These calculated values have been blurred a little, so none is exact.

According to approximate DFT-HSE06, the binding energy of the complex (energy released on pairing) for neutral defects for a Ca(Al)-Ge(Al) pair in α-Al2O3 equals 5.6 eV.
For an Ag(Zn)-S(O) pair in B4 ZnO, the approximate DFT-r2SCAN lowest calculated energy vs. the NN pair (charge -1, separation 4.57 Å) is about 0.24 eV.
For a S(O)-Y(Hf) pair in m-HfO2 (remark: the host may rearrange around S_O–Y_Hf(+5); S_O–Y_Hf(+5) may not be converged; a level of S_O–Y_Hf may be missing), the (+5/+3) transition level above the valence band expected from approximate PBE0 is about 1.75 eV.
The valence band lineup (Ca2Ta2O7 measured from InAs) that approximate r2SCAN+rVV10 with HSE06 band edges assigns to Fd-3m Ca2Ta2O7(110) on F-43m InAs(110) is -2.63 eV.
System: B on Al's site next to Ca on Al's site in wurtzite AlN (P63mc); functional: approximate DFT-HSE06; (+1/0) donor level above the valence band: 0.23 eV.
When Pt migration by the interstitial mechanism in ZnO (P63mc, wurtzite, charge +1, unpaired electrons: 1) is treated with approximate DFT-HSE06, the migration barrier in the (0 0 1) plane is about 1.12 eV.
For migration of the Al interstitial in zinc-blende ZnSe (charge state +1), approximate DFT-HSE06 gives the three-dimensional migration energy as 1.26 eV.
What does approximate DFT-HSE06 give for the metastable (+1/0) donor level below the conduction band of P on Te's site next to a vacancy of Te in ZnTe (F-43m) (remark: P_Te–v_Te can rearrange into a lower defect)? 0.3 eV.
Approximate DFT-HSE06 predicts the (-2/-3) triple acceptor level above the valence band for a Zn(Al)-V(N) pair in 2H-AlN (remark: at or just beyond a band edge in HSE06) to be 5.72 eV.
Evaluating the dopant–vacancy binding energy (positive for a bound pair) for diffusion of Ag-site Pt via Ag vacancies in fcc Ag with approximate DFT-r2SCAN gives about 0.0 eV.
Turning to the interface between Al0.5Ga0.5As and the GaAs(001) substrate, the approximate DFT-r2SCAN conduction band lineup (Al0.5Ga0.5As measured from GaAs) amounts to 0.29 eV.
The upper bound for the barrier height of long-range 3-D migration obtained with approximate DFT-r2SCAN for diffusion of Ti-site Ta via Ti vacancies in rutile TiO2 (charge state -3) is 3.09 eV.
For diffusion of Si-site Se via Si vacancies in diamond-cubic Si (charge state 0, unpaired electrons: 2) (remark: If the spin changes on the way, to 0 unpaired electrons, the barrier in r2SCAN could be as low as 2.00 eV; If the spin changes on the way, to 0 unpaired electrons, the barrier in HSE06 could be as low as 2.01 eV), approximate DFT-r2SCAN gives the maximum saddle-point energy of jumps in which the solute moves as about 0.71 eV.
If approximate DFT-r2SCAN is used for C on O's site next to Sr on Hf's site in HfZrO4 (Pc, an ordered alloy), the resulting lowest calculated energy vs. the NN pair (charge -4, separation 4.17 Å) is about -0.79 eV.
What does approximate DFT-r2SCAN give for the impurity segregation energy (interface minus bulk Al0.5Ga0.5As) of the copper interstitial at the interface between Al0.5Ga0.5As and the GaAs(001) substrate (at a coverage of 0.78 × 10¹⁴ atoms cm⁻²)? 0.02 eV.
With the approximate r2SCAN (Ansatz, on a learned potential's structure, mesh ang: 32) functional, the E_seg per defect for a Σ11(332) Rh grain boundary with C segregated to interstitial site 1 works out to about -0.74 eV.
Our approximate HSE06 + SOC estimate of the ΔΦBn for Al for Si in plane 2 (site 1, with 1 Ge and 3 Si as neighbours) at a contact of amorphous Ti0.62(Si,Ge)0.38 on Si0.5Ge0.5, sample 3 is about 0.00 eV.
